Surrogate-model predictions

interface between Cu(001) and NiGe(111); ML-r²SCAN+rVV10 (remark: this method has passed no lab check, and failed one on pairs that react); reversible work per unit area to separate the interface into two free surfaces: 2.7 J/m²
CrB-type NiB(111)/face-centered cubic Rh(110); ML-r²SCAN+rVV10; work per unit area to separate the interface into two free surfaces: 4.3 J/m²
Zn(0001) on Li2CO3(001) (zabuyelite structure); ML-r²SCAN+rVV10 (remark: this method failed a lab check: a work of adhesion's change between two substrates); reversible work per unit area to separate the interface into two free surfaces: 0.3 J/m²
interface between RuAl(110) and W5Si3(101); ML-r²SCAN+rVV10 (remark: this method has passed no lab check, and failed one on pairs that react); reversible work per unit area to separate the interface into two free surfaces: 4.3 J/m²
tetragonal InGaAs2(100) [zincblende (110)]/cubic CsAu(110); ML-r²SCAN+rVV10; work per unit area to separate the interface into two free surfaces: 0.7 J/m²
monoclinic Y2SiO5(10-1)/cubic RbCl(100); ML-r²SCAN+rVV10; work per unit area to separate the interface into two free surfaces: 0.8 J/m²
tetragonal Zr3Te(101)/triclinic Nb2Se9(010); ML-r²SCAN+rVV10 (remark: this method failed a lab check: work of separation); work per unit area to separate the interface into two free surfaces: 3.1 J/m²
monoclinic NbAs2(20-1)/orthorhombic Ti9Se2(010); ML-r²SCAN+rVV10; work per unit area to separate the interface into two free surfaces: 2.4 J/m²
Fm-3m Fe3Al(100) on P4/mmm CuAu(110); ML-r²SCAN+rVV10; work per unit area to separate the interface into two free surfaces: 3.3 J/m²
I4/mcm Hf2Si(101) on P-3m1 MgBr2(0001); ML-r²SCAN+rVV10 (remark: this method failed a lab check: work of separation); work per unit area to separate the interface into two free surfaces: 0.4 J/m²
orthorhombic NiGe(011)/trigonal Tm2O2S(0001); ML-r²SCAN+rVV10 (remark: this method failed a lab check: work of separation); work per unit area to separate the interface into two free surfaces: 1.2 J/m²
orthorhombic SiS2(010)/antifluorite Na2O(110); ML-r²SCAN+rVV10; work per unit area to separate the interface into two free surfaces: 0.3 J/m²
orthorhombic Cu3Sn(100)/tetragonal MgF2(110); ML-r²SCAN+rVV10 (remark: this method failed a lab check: work of separation); work per unit area to separate the interface into two free surfaces: 0.4 J/m²
C49 HfGe2(001)/hexagonal LaSeF(10-10); ML-r²SCAN+rVV10 (remark: this method failed a lab check: work of separation); work per unit area to separate the interface into two free surfaces: 0.7 J/m²
Ga(010) on NiSi(210) (MnP structure); ML-r²SCAN+rVV10 (remark: this method has passed no lab check, and failed one on pairs that react); reversible work per unit area to separate the interface into two free surfaces: 2.2 J/m²
P-3m1 Ni2In3(01-11) on I-42m V3S(110); ML-r²SCAN+rVV10; work per unit area to separate the interface into two free surfaces: 2.6 J/m²
Pm-3m CuAu3(110) on Fm-3m CaF2(110); ML-r²SCAN+rVV10 (remark: this method failed a lab check: work of separation); work per unit area to separate the interface into two free surfaces: 0.7 J/m²
cubic PrB6(111)/hexagonal Sc2O2S(0001); ML-r²SCAN+rVV10 (remark: this method failed a lab check: work of separation); work per unit area to separate the interface into two free surfaces: 1 J/m²
monoclinic Pd7Se2(100)/orthorhombic AlInN2(010) [wurtzite (10-10)]; ML-r²SCAN+rVV10 (remark: this method failed a lab check: work of separation); work per unit area to separate the interface into two free surfaces: 2.2 J/m²
pyrite-type PdSb2(100)/cubic FeRh(100); ML-r²SCAN+rVV10; work per unit area to separate the interface into two free surfaces: 2.7 J/m²
Fm-3m TiC(100) on I4/mcm V5Si3(110); ML-r²SCAN+rVV10; work per unit area to separate the interface into two free surfaces: 3.5 J/m²
hexagonal LaZn5(10-10)/AlB2-type ThNi2(0001); ML-r²SCAN+rVV10; work per unit area to separate the interface into two free surfaces: 3.6 J/m²
orthorhombic Ag3AsS4(010)/monoclinic LaNbO4(22-1); ML-r²SCAN+rVV10; work per unit area to separate the interface into two free surfaces: 0.7 J/m²
cubic ZrIr3(111)/cubic BaMoO3(100); ML-r²SCAN+rVV10; work per unit area to separate the interface into two free surfaces: 2.6 J/m²